Estimates, from a fitted model

# ML-estimated C44 [GPa]; ML-estimated Debye temperature θ_D [K]
AlCrIr: 120 415
Pm-3m CsTaO3: 90 393
HfO: 140 419
Ba3Te2Se: 17 182
KCsBr2: 4.5 140
TbNiCo4Ge2: 73 364
MnC2: 32 531
CeTiO4: 57 480